Estimates from a network trained on simulations for known or invented materials (not first-principles results)

We ran ML-r2SCAN+rVV10 with HSE06 band edges on an Imm2 Cu2SnTe3(010)/F-43m ZnTe(110) stack (remark: this method failed a lab check) and found that its electron barrier height is 1.38 eV.

When a P-3m1 TiTe2(0001)/F-43m SiGe(110) stack is calculated with ML-r2SCAN+rVV10 with HSE06 band edges (remark: this method failed a lab check), the electron barrier height is 0.69 eV.

We ran ML-r2SCAN+rVV10 with HSE06 band edges on C2/m TaAs2(10-1) on I-43d Bi4Si3O12(100) (remark: this method failed a lab check) and found that its electron barrier height is 2.13 eV.

When a P4/mbm Mo3B2(110)/Fm-3m CsF(100) stack is calculated with ML-r2SCAN+rVV10 with HSE06 band edges (remark: this method failed a lab check), the electron barrier height is 1.83 eV.

We ran ML-r2SCAN+rVV10 with HSE06 band edges on a Fm-3m Co2FeGa(100)/P2_1 HfZrO4(001) [ferroelectric hafnia (100)] stack (remark: this method failed a lab check) and found that its electron barrier height is 1.70 eV.

When a Pm-3n V3Ge(110)/P-3m1 BaMg2As2(0001) stack is calculated with ML-r2SCAN+rVV10 with HSE06 band edges (remark: this method failed a lab check), the electron barrier height is 0.26 eV.

When a R-3m PdCoO2(01-12)/Cmce LaOS(201) stack is calculated with ML-r2SCAN+rVV10 with HSE06 band edges (remark: this method failed a lab check), the electron barrier height is 1.83 eV.

When P4/mmm Sr2Nb5O9(001) on Pca21 ZrO2(100) is calculated with ML-r2SCAN+rVV10 with HSE06 band edges (remark: this method failed a lab check), the electron barrier height is 1.10 eV.

When a P-6m2 NbN(10-10)/Pnma Sb2S3(100) stack is calculated with ML-r2SCAN+rVV10 with HSE06 band edges (remark: this method failed a lab check), the electron barrier height is 1.03 eV.

We ran ML-r2SCAN+rVV10 with HSE06 band edges on a P4/mmm NbIr(101)/C2/m HgCdO2(010) stack (remark: this method failed a lab check) and found that its electron barrier height is -0.03 eV.

When Cmcm ScGe2(010) on Fm-3m Li2O(111) is calculated with ML-r2SCAN+rVV10 with HSE06 band edges (remark: this method failed a lab check), the electron barrier height is 3.71 eV.

When a Fm-3m Ac(111)/R-3m GeSb2Te4(0001) stack is calculated with ML-r2SCAN+rVV10 with HSE06 band edges (remark: this method failed a lab check), the electron barrier height is -0.04 eV.

When a P6_3/mmc Ti(0001)/P2_13 ZrOS(110) stack is calculated with ML-r2SCAN+rVV10 with HSE06 band edges (remark: this method failed a lab check), the electron barrier height is 0.56 eV.

When Cmcm VB(010) on Fm-3m RbH(100) is calculated with ML-r2SCAN+rVV10 with HSE06 band edges (remark: this method failed a lab check), the electron barrier height is 0.16 eV.

We ran ML-r2SCAN+rVV10 with HSE06 band edges on R-3m Ti5Al2C3(0001) on R-3m B6O(01-12), fit 2 (remark: this method failed a lab check) and found that its electron barrier height is 0.93 eV.

When an I4/mmm Mn2Au(001)/I4/mmm Ba2SnO4(001) stack, lattice match 2 is calculated with ML-r2SCAN+rVV10 with HSE06 band edges (remark: this method failed a lab check), the electron barrier height is 0.81 eV.

When Fm-3m Al(100) on I4/mmm Ba2PbO4(001) is calculated with ML-r2SCAN+rVV10 with HSE06 band edges (remark: this method failed a lab check), the electron barrier height is -0.22 eV.

When Cmcm TiSi2(010) on R-3m BaTiF6(10-10) is calculated with ML-r2SCAN+rVV10 with HSE06 band edges (remark: this method failed a lab check), the electron barrier height is 0.54 eV.

When a Fm-3m Ag(100)/Fm-3m Xe(100) stack is calculated with ML-r2SCAN+rVV10 with HSE06 band edges (remark: this method failed a lab check), the electron barrier height is 2.65 eV.

We ran ML-r2SCAN+rVV10 with HSE06 band edges on an Im-3m Mo(110)/P2/c YTaO4(001) stack (remark: this method failed a lab check) and found that its electron barrier height is 1.42 eV.

When a Fm-3m Pd(110)/P-3m1 Hf2N2S(0001) stack is calculated with ML-r2SCAN+rVV10 with HSE06 band edges (remark: this method failed a lab check), the electron barrier height is 0.49 eV.

When a Cmcm CaAg(001)/P-3m1 HfSe2(0001) stack is calculated with ML-r2SCAN+rVV10 with HSE06 band edges (remark: this method failed a lab check), the electron barrier height is 0.18 eV.

When a P6/mmm NbB2(0001)/P6_3mc AlN(0001)A stack is calculated with ML-r2SCAN+rVV10 with HSE06 band edges (remark: this method failed a lab check), the electron barrier height is 2.70 eV.

When a Fm-3m Co2MnSi(111)/Pmn2_1 Ag3PS4(100) stack is calculated with ML-r2SCAN+rVV10 with HSE06 band edges (remark: this method failed a lab check), the electron barrier height is 1.12 eV.

We ran ML-r2SCAN+rVV10 with HSE06 band edges on an Im-3m Mo(100)/P6_3mc CdSe(10-10) stack (remark: this method failed a lab check) and found that its electron barrier height is -0.06 eV.

When Fm-3m TiN(100) on I-42m Cu2HgGeS4(110) is calculated with ML-r2SCAN+rVV10 with HSE06 band edges (remark: this method failed a lab check), the electron barrier height is 0.41 eV.

We ran ML-r2SCAN+rVV10 with HSE06 band edges on a P-42_1c Pd4Se(100)/Pmc2_1 AlGaN2(100) [wurtzite (11-20)] stack (remark: this method failed a lab check) and found that its electron barrier height is 2.42 eV.

When a Fm-3m Rh(111)/F-43m ZnTe(100) stack is calculated with ML-r2SCAN+rVV10 with HSE06 band edges (remark: this method failed a lab check), the electron barrier height is 1.66 eV.

We ran ML-r2SCAN+rVV10 with HSE06 band edges on P6/mmm ScB2(0001) on Cmc21 Zn2PN3(100) (remark: this method failed a lab check) and found that its electron barrier height is 1.57 eV.

We ran ML-r2SCAN+rVV10 with HSE06 band edges on a Fm-3m Ag(110)/F-43m BeS(110) stack (remark: this method failed a lab check) and found that its electron barrier height is 1.43 eV.

We ran ML-r2SCAN+rVV10 with HSE06 band edges on P21/m Pt6Si5(001) on R-3m Bi2Te3(0001) (remark: this method failed a lab check) and found that its electron barrier height is -0.68 eV.

We ran ML-r2SCAN+rVV10 with HSE06 band edges on a P-6m2 MoP(10-10)/Fm-3m NaBr(100) stack (remark: this method failed a lab check) and found that its electron barrier height is 3.68 eV.